Surrogate-model predictions for real and hypothetical materials (not simulated directly)

Th(AsO4)Br (C2/m), As and Th on each other's sites, charge: 0 by ML-r2SCAN → E_f (close antisite pair) 4.36 eV
magnesium chromium boride MgCr2B6 (Immm, #71), B/Mg site exchange, charge: 0 by ML-r2SCAN → E_f (close antisite pair) 4.67 eV
Sr3Ga2P4 (Pnnm), Ga and Sr on each other's sites, charge: 0 by ML-r2SCAN+rVV10 → E_f (close antisite pair) 3.18 eV
Mn2CoGe (Imm2), Co and Ge on each other's sites, charge: 0 by ML-r2SCAN → E_f (close antisite pair) 0.60 eV
Ca4Ga9Fe6Sn3 (I4/mmm), Sn and Ga on each other's sites, charge: 0 by ML-r2SCAN → E_f (close antisite pair) 0.14 eV
nickel tungsten sulfide NiW3S6 (C2/m, #12), W/Ni site exchange, charge: 0 by ML-r2SCAN → E_f (close antisite pair) 3.25 eV
palladium phosphide Pd4P11 (P-1, #2), P/Pd site exchange, charge: 0 by ML-r2SCAN → E_f (close antisite pair) 2.28 eV
Fe8Te9 (R-3m), Fe and Te on each other's sites, charge: 0 by ML-r2SCAN+rVV10 → E_f (close antisite pair) 3.11 eV